{"formula": "Cd₂SnGeP₄", "sg": "I4̄", "case": "Li on the Cd site (Li_Cd)", "xc": "ML-HSE06 hybrid DFT", "remark": "further charges may be stable", "(0/-) thermodynamic transition level above the valence band edge [eV]": 0.01}
{"formula": "Nd₃TaO₇", "sg": "C222₁", "case": "Ta interstitial (Taᵢ)", "xc": "ML-DD-RSH-CAM", "remark": "further charges may be stable; 4f levels left out", "(0/-) thermodynamic transition level above the valence band edge [eV]": 5.07}
{"formula": "Ga₂SiSe", "sg": "I4̄2d", "case": "N on the Se site (N_Se)", "xc": "ML-r2SCAN with HSE06 band edges", "remark": "further charges may be stable", "(0/-) thermodynamic transition level above the valence band edge [eV]": 0.00}
{"formula": "BeSnAsP", "sg": "I2₁2₁2₁", "case": "Mn on the Sn site (Mn_Sn)", "xc": "ML-r2SCAN with HSE06 band edges", "remark": "further charges may be stable", "(0/-) thermodynamic transition level above the valence band edge [eV]": 0.35}
{"formula": "OsTe₂ (osmium ditelluride)", "sg": "Pnnm", "case": "As on the Te site (As_Te)", "xc": "ML-DD-RSH-CAM", "remark": "further charges may be stable", "(0/-) thermodynamic transition level above the valence band edge [eV]": 0.00}
{"formula": "CdAs2", "sg": "I4122", "case": "O on As's site", "xc": "ML-r2SCAN+rVV10 with HSE06 band edges", "remark": "further charges may be stable", "(0/-) thermodynamic transition level above the valence band edge [eV]": 0.87}
{"formula": "EuYCuSeS2", "sg": "Cmcm", "case": "Se on Y's site", "xc": "ML-DD-RSH-CAM", "remark": "further charges may be stable", "(0/-) thermodynamic transition level above the valence band edge [eV]": 1.18}
{"formula": "ZnGa2TeS3", "sg": "P1", "case": "Ni on Zn's site", "xc": "ML-HSE06 hybrid DFT", "remark": "further charges may be stable", "(0/-) thermodynamic transition level above the valence band edge [eV]": 1.68}
{"formula": "Ga₂O₃ (gallium oxide)", "sg": "C2/m", "case": "Mg on the Ga site (Mg_Ga)", "xc": "ML-HSE06 hybrid DFT", "remark": "further charges may be stable", "(0/-) thermodynamic transition level above the valence band edge [eV]": 0.79}
{"formula": "CsWOF₆", "sg": "Cm", "case": "S on the F site (S_F)", "xc": "ML-r2SCAN with HSE06 band edges", "remark": "further charges may be stable", "(0/-) thermodynamic transition level above the valence band edge [eV]": 3.28}
{"formula": "Y₃ScO₆", "sg": "R3̄", "case": "Y interstitial (Yᵢ)", "xc": "ML-DD-RSH-CAM", "remark": "further charges may be stable", "(0/-) thermodynamic transition level above the valence band edge [eV]": 6.89}
{"formula": "Ag₂GaBTe₄", "sg": "I4̄", "case": "Ag vacancy (V_Ag)", "xc": "ML-DD-RSH-CAM", "remark": "further charges may be stable", "(0/-) thermodynamic transition level above the valence band edge [eV]": 0.03}